Zn3SnO (space group R-3m) by ML-HSE06 → predicted band gap 0.00 eV
Sr4CoTi2O9 (space group Pmmn) by ML-r²SCAN+U → formation energy from the elements -3.14 eV/atom
AlSb0.9375As0.0625/Al0.9375Ga0.0625As0.375P0.625 (substrate: GaSb(001)) by ML-HSE06 + SOC (remark: this method failed a lab check) → CBO (Al0.9375Ga0.0625As0.375P0.625 relative to AlAs0.0625Sb0.9375) -0.85 eV
non-crystalline Si0.78Y0.22O0.45N0.96 by ML-r²SCAN+rVV10 (remark: a learned potential made the glass) → energy of formation ΔE_f -1.84 eV/atom
ordered CdTe0.25Se0.75(210) surface (space group No. 215) by ML-RPBE → RPBE adsorption energy of H 0.93 eV
Cd3Cr9S16(100) surface (space group No. 36) by ML-r2SCAN → surface energy γ 0.72 J/m^2
YThCo10 (space group No. 65) by ML-r2SCAN → modulus of rigidity 47.3 GPa
WRe3ON7H4 (space group No. 2), Hf substituting for Re (HfRe), growth conditions giving the lowest defect formation energy by ML-r²SCAN with HSE06 band edges (remark: further charges may be stable) → defect formation enthalpy with the Fermi energy at midgap 1.71 eV
MgGa2SnPbSe3 (space group P1), Se vacancy, in the growth that favours it most by ML-r²SCAN with HSE06 band edges (remark: further charges may be stable) → defect formation enthalpy with the Fermi energy at midgap 1.75 eV
Pd3Pb–diamond (110) interface by ML-r2SCAN → interfacial energy γ 4.62 J/m^2
TiFeRuAl (space group No. 216) by ML-r2SCAN (remark: without LO-TO splitting) → highest optical phonon frequency at Γ 337 cm-1
cubic CaS (100)/tetragonal MgTa2O6 (101) interface by ML-r²SCAN+rVV10 (remark: this method failed a lab check) → W_sep 0.75 J/m^2
amorphous Ta91Hf6Ti3 oxide by ML-r²SCAN+rVV10 (remark: a learned potential made the glass) → Young's modulus 95 GPa
BaUP2Se8 (space group No. 135) by ML-HSE06 → predicted band gap 2.27 eV
Rb4PoO4 (space group No. 2) by ML-r²SCANh → ion-clamped dielectric constant 2.84
Ta3Ti2Co5Ir10 (space group No. 164) by ML-r2SCAN → bulk modulus B 278 GPa